Approximate values: calculated results with some random noise added.

[approximate r2SCAN] The lowest calculated energy vs. the NN pair (charge +1, separation 5.02 Å) for Sc on Zr's site next to a vacancy of O in monoclinic ZrO2 (P21/c) is about 0.3 eV.
The approximate r2SCAN E_bind (energy cost of separating the pair) for Mg_Ga^- + V_Ga^3- → (Mg_Ga-V_Ga)^4- for a Ga-site vacancy adjacent to Mg incorporated on the Ga sublattice in GaAs (remark: Mg_Ga–v_Ga can rearrange into a lower defect; v_Ga can rearrange into a lower defect) is -0.83 eV.
The entry for the GaAs/Ge(001) heterojunction with Pb replacing an interfacial Ge atom (0.78×10¹⁴ atoms/cm²) records the approximate r2SCAN segregation energy from bulk Ge as about -0.22 eV.
The approximate HSE06 prediction for the E(solute at interface) − E(solute in bulk Si0.75Ge0.25) of interstitial F at the Si/Si0.75Ge0.25(001) interface (1.66×10¹⁴ atoms/cm²) (remark: the alloy is an ordered stand-in) is about -0.07 eV.
When the 2D heterostructure ZrSeS/W0.5Mo0.5Se2 (remark: this method failed a lab check: barrier for holes) is treated with approximate r²SCAN+rVV10 with HSE06 band edges, the VBM of Mo0.5W0.5Se2 relative to ZrSeS is about 0.87 eV.
The table lists the approximate r²SCAN+rVV10 with HSE06 band edges VBM of BiOBr relative to HfSe3 for the 2D heterostructure HfSe3/BiOBr (remark: this method failed a lab check: barrier for holes) as -2.31 eV.
Approximate r2SCAN | a crystalline NbTi/HfO2 gate stack, interfacial oxygen 2 nm⁻² (remark: a learned potential made the glass) | unrelaxed work of adhesion | 3.38 J/m²
We consider In substituting for Al or Ga at the Al0.25Ga0.75As/GaAs(001) interface (1.56×10¹⁴ atoms/cm²), for which the approximate r2SCAN E(solute at interface) − E(solute in bulk Al0.25Ga0.75As) is about 0.0 eV.
Question: For a N interstitial adjacent to a C substitutional in Si, what is the E_bind (energy cost of separating the pair) for neutral defects in approximate HSE06? Answer: about 0.6 eV.
The approximate r²SCAN+rVV10 with HSE06 band edges CBM of Al2O3 relative to SrHfO3 for monoclinic Al2O3(100) on orthorhombic SrHfO3(010) is about 1.51 eV.
Density functional theory with approximate r2SCAN puts the migration energy (E_m) for three-dimensional transport for Sc-vacancy-assisted migration of Sc-site Be in bixbyite Sc2O3 (Ia-3, No. 206, -4 charge state) (remark: The guest and the vacancy have formal charges of one sign, so they may repel, and be kept together only by the definition) at about 2.20 eV.
What does approximate r²SCAN+rVV10 give for the W_sep of cubic HfN(100) on top of orthorhombic Ag2BaSnSe4(001) (remark: this method failed a lab check: work of separation)? about 1.41 J/m².
The lowest calculated energy vs. the NN pair (charge +1, separation 4.52 Å) that approximate r2SCAN assigns to an O-site vacancy adjacent to Al incorporated on the Hf sublattice in monoclinic HfO2 is 0.8 eV.
If you need the VBM of TlF relative to OsP2 for orthorhombic TlF(001) on orthorhombic OsP2(001), approximate r²SCAN+rVV10 with HSE06 band edges gives -1.82 eV.
Property: (2+/0) level relative to the valence band maximum; system: Si incorporated on the B sublattice adjacent to O incorporated on the N sublattice in BN (F-43m, No. 216); approximate PBE0 value: 3.75 eV.
For Ti-vacancy-assisted migration of Ti-site Ge in anatase TiO2 (I41/amd, No. 141, -4 charge state) (remark: The r2SCAN search in 96 sites also met a path whose top is at only about 2.0 eV), approximate r2SCAN gives the upper bound for the barrier height of long-range 3-D migration as 2.7 eV.
